Surrogate-model predictions

We ran ML-estimated r²SCAN+rVV10 on a film of body-centered cubic W(110) on orthorhombic GeSe(001) (remark: this method failed a lab check: work of separation) and found that its work per unit area to separate the interface into two free surfaces is 2.43 J/m^2.